{"formula": "Ba3Ra3Ga3O", "sg": "I4/m", "xc": "ML-r2SCAN", "modulus of rigidity (G) [GPa]": 10.9}
{"formula": "Y2Cl3", "sg": "C2/m", "xc": "ML-r²SCAN and r²SCAN+rVV10", "low-frequency dielectric constant": 9.6}